crystal  symmetry  system  theory  result
Bi  C2/m  dilute Sn solute  ML-r²SCAN+rVV10  heat of solution ΔH_sol from the pure element 0.20 eV
AgMgAsO4  Pnma  at 300 K  ML-r2SCAN  k_L (no isotope scattering) 2.16 W/mK